Machine-learning estimates, not calculations

diamond-cubic Ge [Fd-3m], lithium–oxygen complex (Li_i–O_Ge) by surrogate HSE06 hybrid DFT => binding energy (positive means attraction) for (O_Ge-Li_i)^+1 formed from O_Ge^0 + Li_i^+1 0.83 eV
zircon (O4SiZr), nitrogen–potassium complex (N_i–K_Si) by surrogate HSE06 hybrid DFT (remark: shallow levels aren't counted) => (-2/-3) defect level above the top of the valence band 4.06 eV
HfO4Si [I41/amd], vacancy–manganese complex (Vac_Hf–Mn_Si) by estimated HSE06 hybrid DFT => binding energy (positive means attraction) for (Mn_Si-Vac_Hf)^-5 formed from Mn_Si^-1 + Vac_Hf^-4 -0.62 eV
wurtzite AlN [P63mc], Hf on Al's site next to W on Al's site by ML-predicted HSE06 hybrid DFT (remark: shallow levels aren't counted) => (+4/+3) defect level above the top of the valence band 0.94 eV
hexagonal GaN, vacancy–sulfur complex (Vac_Ga–S_N) by ML-predicted HSE06 hybrid DFT (remark: shallow levels aren't counted) => (-1/-2) defect level above the top of the valence band 1.89 eV
O2Ti [P42/mnm], diffusion of oxygen-site fluorine via oxygen vacancies, rutile, triply positive by ML-predicted r2SCAN meta-GGA => migration barrier 0.83 eV
diamond cubic Si [Fd-3m], silicon–nitrogen complex (Si_i–N_i) by ML-estimated HSE06 hybrid DFT (remark: shallow levels aren't counted) => (+1/-1) defect level above the top of the valence band 1.09 eV
rhombohedral AlLaO3 [R-3c], scandium–sodium complex (Sc_Al–Na_Al) by ML-estimated HSE06 hybrid DFT => binding energy (positive means attraction) for neutral pair from neutral constituents 0.13 eV
wurtzite OZn, scandium–sodium complex (Sc_Zn–Na_Zn) by ML-estimated HSE06 hybrid DFT => binding energy (positive means attraction) for neutral pair from neutral constituents 3.09 eV
HfO2 [Pca21], C on O's site next to Na on Hf's site by surrogate HSE06 hybrid DFT (remark: shallow levels aren't counted) => (-3/-5) defect level above the top of the valence band 4.07 eV
h-BN [P63/mmc], cobalt–niobium complex (Co_i–Nb_B) by ML-estimated HSE06 hybrid DFT => binding energy (positive means attraction) for (Nb_B-Co_i)^+2 formed from Nb_B^+1 + Co_i^+1 -0.13 eV
baddeleyite (O2Zr), chromium–fluorine complex (Cr_i–F_O) by estimated HSE06 hybrid DFT => binding energy (positive means attraction) for (F_O-Cr_i)^+1 formed from F_O^+1 + Cr_i^0 0.1 eV